# Predictions of a model fitted to DFT for possibly hypothetical materials

amorphous Zr0.68Al0.26Si0.06O1.36N0.34 | ML-r2SCAN+rVV10 (remark: a learned potential made the glass) | density ρ 4.89 g/cm^3
monoclinic NiB48As8 in Cm, #8, interstitial H | an ML model of the study of a defect (r2SCAN, against HSE06's band edges) (remark: further charges may be stable) | formation energy of the defect with the Fermi level at mid-gap, under growth conditions that favour it 1.67 eV
Pbam Ti9Se2(010) on R-3c Al2O3(0001) | ML-r2SCAN+rVV10 with HSE06 band edges (remark: this method failed a lab check) | n-type SBH 3.96 eV
FrSc5O8 in C2/m | ML-HSE06 hybrid DFT | estimated band gap 5.43 eV
tetragonal Ge3Al in I-4, #82, interchange of one Al atom and one Ge atom, charge: 0 | ML-r2SCAN meta-GGA | site-exchange energy for two neighboring atoms 0.38 eV
crystalline HfNbN2 on amorphous ZrO2 | ML-r2SCAN meta-GGA (remark: a learned potential made the glass; this method failed a lab check) | Φ_m,eff 3.82 eV
cubic CdPr3N in Pm-3m, #221 | ML-r2SCAN meta-GGA (remark: 4f levels left out) | estimated band gap 0.00 eV
Pb3Ta/a-Al2O3 | ML-r2SCAN meta-GGA (remark: a learned potential made the glass) | ideal work of separation with unrelaxed surfaces 0.27 J/m^2